formula & symmetry & method & result \\
\hline
Li2V2SnC12 & No. 140 & ML-r²SCAN, quasi-harmonic to first order & average linear CTE at 300 K (r2SCAN) 11.0 ×10⁻⁶ K⁻¹ \\
Zr4SeS & P6422 & ML-r²SCAN, quasi-harmonic to first order & average linear CTE at 300 K (r2SCAN) 9.0 ×10⁻⁶ K⁻¹ \\
Mo2NiO6 & P42/mnm & ML-r2SCAN meta-GGA & orientation-averaged linear expansion coefficient α(300 K) 6.5 ×10⁻⁶ K⁻¹ \\
Nb4Sn2CN & No. 164 & ML-r²SCAN, quasi-harmonic to first order & average linear CTE at 300 K (r2SCAN) 8.1 ×10⁻⁶ K⁻¹ \\
Sc7Mn & No. 8 & ML-r²SCAN, quasi-harmonic to first order & average linear CTE at 300 K (r2SCAN) 11.0 ×10⁻⁶ K⁻¹ \\
ordered Mg0.5Cd0.5Se & No. 160 & ML-r²SCAN+rVV10 & orientation-averaged linear expansion coefficient α(300 K) 4.3 ×10⁻⁶ K⁻¹ \\
Pt3C & No. 55 & ML-r²SCAN, quasi-harmonic to first order & average linear CTE at 300 K (r2SCAN) 8.0 ×10⁻⁶ K⁻¹ \\
ordered Ba0.5Ca0.5ZrO3 & No. 26 & ML-r²SCAN, quasi-harmonic to first order & average linear CTE at 300 K (r2SCAN) 8.7 ×10⁻⁶ K⁻¹ \\